All values below are estimates from a machine-learned model of what the named method would give, not calculations or measurements. Some random noise has been added.

The table lists the ML-predicted r²SCAN+rVV10 work of separation for an interface holding 9.8e14 F atoms per square centimetre between Rh(111) and MgF2(101) (rutile type) (remark: this method failed a lab check: a work of adhesion's change between two substrates) as about 0.69 J/m2.
ML-predicted r²SCAN puts the work of separation (relaxed separated slabs minus the joined interface, per unit area, with the impurity on its preferred side) for LiF(110) (rock salt type) coated with Rh(111), with F at a dose of 9.0e14 cm^-2 at the boundary (remark: not checked against measurements) at 0.9 J/m2.
Using ML-predicted r²SCAN, we find that the relaxed work of separation (impurity left on the energetically preferred surface) for the Fe(110)/BaO-terminated BaTiO3(001) (cubic perovskite type) boundary decorated with 3.2 H atoms per square nanometre (remark: not checked against measurements) is 0.50 J/m2.
In the case of a film of Ir(111) on MgWO4(010) (wolframite type) with C at 8.0 atoms per nm² at the interface (remark: this method failed a lab check: a work of adhesion's change between two substrates), the film-substrate work of separation (including relaxation, with the impurity remaining on the surface where it is more stable) from ML-predicted r²SCAN+rVV10 is 0.5 J/m2.
With the ML-predicted r²SCAN functional, the relaxed interfacial work of separation for W(110) on SiO2(111) (α-cristobalite structure) with F at 9.5 atoms per nm² between them (remark: not checked against measurements) works out to 0.3 J/m2.
Next is Ru(0001) on BaO-terminated BaSnO3(001) (cubic perovskite type) with C at a dose of 1.3e15 cm^-2 trapped beneath the film (remark: not checked against measurements), where ML-predicted r²SCAN puts the relaxed work of separation (impurity left on the energetically preferred surface) at 1.1 J/m2.
We consider the Sn(100)/TaN(001) (rock salt structure) interface with Cr at 0.80 monolayer coverage (remark: not checked against measurements), for which the ML-predicted r²SCAN work of separation after relaxation is 3.5 J/m2.
Next is the Ti(0001)/ScN(001) (rock salt type) interface with N at 0.40 monolayer coverage (remark: this method failed its lab check), where ML-predicted r²SCAN+rVV10 puts the relaxed separation work at 2.9 J/m2.
If ML-predicted r²SCAN+rVV10 is used for the Cu(001)/WC-terminated W2C(110) (ζ-Fe2N type) interface with N at 3/4 monolayer coverage (remark: this method has passed no lab check, and failed one on pairs that react), the resulting relaxed separation energy per unit area is 1.89 J/m2.
The value we adopt for the ML-predicted r²SCAN relaxed work of separation of the Ru(0001)/HfO2(001) (tetragonal zirconia structure) interface with 13.1 atoms of B per square nanometre (remark: not checked against measurements) is about 1.5 J/m2.
This section concerns ZnO(11-20) (wurtzite type) coated with Pd(111), with an amount of Cl equivalent to 0.92 ML at the boundary (remark: this method failed a lab check: a work of adhesion's change between two substrates), whose relaxed adhesion energy (work per area to split the interface, minimized over which surface keeps the impurity) in ML-predicted r²SCAN+rVV10 is 0.7 J/m2.
ML-predicted r²SCAN relaxed work of separation for the RuAl(110)/MoC(10-10) (tungsten carbide type) interface after the addition of 2.7e14 atoms/cm² of Ti (remark: not checked against measurements): 2.7 J/m2.
